Surrogate-model predictions

According to ML-r2SCAN, C migration by the interstitial mechanism in CdTe (F-43m) (zinc-blende, charge -1) has a migration barrier of 0.74 eV.

At the estimated r2SCAN level, Co migration by the interstitial mechanism in Ge (Fd-3m) (diamond-cubic, charge 0) shows a migration barrier of 0.15 eV.

According to ML-predicted r2SCAN, Fe diffusing interstitially in wurtzite OZn (q=+2) has a migration barrier of 0.84 eV.

At the estimated HSE06 level, Cr diffusing interstitially in fluorite-type CaF₂ (q=+3) shows a migration barrier of 2.32 eV.